Estimates for ideal, clean interfaces

cubic Ir(100) covered by cubic TbHg(100) / ML-r²SCAN+rVV10 / W_sep 4.83 J/m^2